{"compound": "Ba₂Pd", "space_group": "P6₃/mmc, no. 194", "system": "Pd_Ba–Ba_Pd double antisite, charge: 0", "method": "ML-DFT-r2SCAN", "formation energy of a close antisite pair [eV]": 3.21}
{"compound": "CdGa₄P₄Se", "space_group": "R3m, no. 160", "system": "Ga_Cd–Cd_Ga double antisite, charge: 0", "method": "ML-r²SCAN+rVV10", "formation energy of a close antisite pair [eV]": 0.15}